Rough figures, taken from calculations and perturbed at random

wurtzite GaN in P63mc, F on N's site next to Sn on Ga's site by approximate HSE06 => E$_{b}$ (F$_{N}^{••}$ + Sn$_{Ga}^{•}$ -> (F$_{N}$–Sn$_{Ga}$)$^{•••}$, positive means attraction) -1.83 eV
4H-SiC in P63mc, Sc on Si's site next to a vacancy of Si by approximate HSE06 (remark: Sc_Si–v_Si(-4) may not be converged; Sc_Si–v_Si can rearrange into a lower defect; v_Si(-4) may not be converged; v_Si can rearrange into a lower defect) => E$_{b}$ (E$_{F}$ at the CBM, positive means attraction) -0.96 eV